Estimated by a model fitted to DFT

1. m-ZrO2, C_O-O_i pair: surrogate HSE06 (remark: shallow levels aren't counted) +2/0 level, VBM-referenced 3.42 eV
2. HfZrO4 (space group Pc), Ta at a site normally held by Hf adjacent to Ga substituting for Zr, an ordered alloy: estimated HSE06 (remark: shallow levels aren't counted) ε(+2/+1) referenced to the valence band edge 0.43 eV
3. cubic diamond (C), H_i interstitial beside substitutional Ga on the C sublattice: surrogate HSE06 (remark: shallow levels aren't counted) (0/-1) level measured from the valence band maximum 4.29 eV
4. β-Ga2O3, F on O's site next to interstitial F: ML-predicted HSE06 (remark: shallow levels aren't counted) transition level above valence band (+2/+1) 0.26 eV
5. wurtzite GaN (space group P63mc), nearest-neighbour configuration of a single W atom replacing Ga and Fe occupying one Ga site: estimated HSE06 (remark: shallow levels aren't counted) +3/+2 charge-state transition energy above the VBM 0.91 eV
6. hafnon, HfSiO4, nearest-neighbor pair of a La_Si substitution and C substituting for O: ML-HSE06 (remark: shallow levels aren't counted) thermodynamic charge transition level (+1/0) from the valence band 3.73 eV
7. anatase TiO2, Br substituting for O as a nearest neighbour of S at a site normally held by O: surrogate HSE06 (remark: shallow levels aren't counted) position of the +7/+5 level above the VBM 1.65 eV
8. cuprite Cu2O, C_i defect adjacent to Ca substituting for Cu: estimated HSE06 (remark: shallow levels aren't counted) position of the +1/0 level above the VBM 0.79 eV
9. tetragonal SrTiO3 (space group I4/mcm), nearest-neighbor pair of B substituting for Sr and Al in place of one Sr atom: ML-HSE06 (remark: shallow levels aren't counted) transition level above valence band (0/-1) 3.35 eV
10. corundum (Al2O3), complex of a Ge atom occupying an Al site and interstitial Li: ML-HSE06 (remark: shallow levels aren't counted) thermodynamic charge transition level (0/-1) from the valence band 7.1 eV
11. rutile SnO2, extra Cl atom between lattice sites and Mn substituting for Sn on neighbouring sites: surrogate HSE06 (remark: shallow levels aren't counted) (+1/0) level measured from the valence band maximum 1.78 eV
12. InGaZnO4 (space group P2/m), 1NN complex of interstitial Li with Na at a site normally held by In, an ordered alloy: ML-predicted HSE06 (remark: shallow levels aren't counted) (0/-1) level measured from the valence band maximum 0.51 eV
13. diamond cubic Si (space group Fd-3m), B at a site normally held by Si paired with a single Ga atom replacing Si at nearest-neighbour distance: ML-HSE06 (remark: shallow levels aren't counted) energy of the 0/-1 transition above the valence band top 0.21 eV
14. B3 AlAs, titanium replacing an aluminum atom beside a tin atom occupying an aluminum site: estimated HSE06 (remark: shallow levels aren't counted) transition level above valence band (+2/+1) 0.69 eV
15. rhombohedral LaAlO3, Hf on Al's site next to interstitial Ni: ML-HSE06 (remark: shallow levels aren't counted) transition level above valence band (+2/+1) 3.24 eV
16. quartz (SiO2) (space group P3221), Ge_Si-Cr_i complex: ML-predicted HSE06 (remark: shallow levels aren't counted) energy of the 0/-1 transition above the valence band top 7.02 eV
17. 4H-SiC (space group P63mc), interstitial Fe next to interstitial O: ML-estimated HSE06 (remark: shallow levels aren't counted) +1/0 thermodynamic level (from VBM) 1.99 eV
18. molybdenite (MoS2) (space group P63/mmc), Re on Mo's site next to W on Mo's site: ML-estimated HSE06 (remark: shallow levels aren't counted) +1/0 level, VBM-referenced 0.98 eV
19. cubic Y2O3 (space group Ia-3), nearest-neighbor pair of a Be atom at an interstitial site and Nb replacing an Y atom: ML-predicted HSE06 (remark: shallow levels aren't counted) 0/-1 charge-state transition energy above the VBM 5.48 eV
20. CuAu-I ordered InGaAs2, nearest-neighbor pair of a Li interstitial and an O atom occupying an As site, an ordered alloy: ML-predicted HSE06 (remark: shallow levels aren't counted) transition level above valence band (+2/0) 0.44 eV
21. MgO (space group Fm-3m), first-neighbour pair formed by Ti at a site normally held by Mg and one Cr atom in an interstitial position: ML-estimated HSE06 (remark: shallow levels aren't counted) +3/+2 level, VBM-referenced 2.46 eV
22. hexagonal La2O3 (space group P-3m1), B_La-Ca_La pair: surrogate HSE06 (remark: shallow levels aren't counted) transition level for 0/-1 relative to the VBM 0.95 eV
23. zinc-blende BAs, P at an As site next to a Fe_i interstitial: estimated HSE06 (remark: shallow levels aren't counted) +1/0 ionization level above the VBM 0.96 eV
24. diamond-cubic Ge, O on Ge's site next to interstitial Cu: estimated HSE06 (remark: shallow levels aren't counted) transition level above valence band (+1/0) 0.44 eV
25. bulk 2H-WSe2, C_Se-Cu_i complex: ML-HSE06 (remark: shallow levels aren't counted) ε(0/-1) − E_V 0.58 eV
26. bixbyite Sc2O3, S_O-Zn_Sc pair: ML-HSE06 (remark: shallow levels aren't counted) +5/+3 ionization level above the VBM 0.39 eV
27. zinc-blende GaAs, complex of the arsenic vacancy and a Na_i interstitial: ML-predicted HSE06 (remark: shallow levels aren't counted) 0/-1 thermodynamic level (from VBM) 1.22 eV
28. beta-Si3N4, first-neighbour pair formed by C at a site normally held by N and Sn substituting for Si: ML-estimated HSE06 (remark: shallow levels aren't counted) thermodynamic charge transition level (-1/-3) from the valence band 4.9 eV
29. o-HfO2 (space group Pca21), 1NN complex of Sc occupying one Hf site with Si occupying one Hf site: ML-predicted HSE06 (remark: shallow levels aren't counted) transition level above valence band (0/-1) 1.13 eV